Approximate values from a learned model for known or invented materials (not first-principles results):

Within ML-DFT-HSE06, non-crystalline Al20.5Ge16Sr4.5O43.1N16 (remark: a learned potential made the glass) is found to have an estimated bandgap energy with band tails included of 3.86 eV.

Within ML-r2SCAN+rVV10, TiN(001) on SnO2(100) (rutile structure) (remark: this method failed a lab check) is found to have a work of separation W_sep of 1.86 J/m².

Within ML-DFT-r2SCAN, non-crystalline ZnSb (atomic ratio Zn:Sb = 56:44) (remark: a learned potential made the glass) is found to have an ε(0) of 24.6.

The (012) face of IrO5Ti2Zr (space group Immm, orthorhombic) was studied in ML-DFT-r2SCAN, where its WF equals 3.99 eV.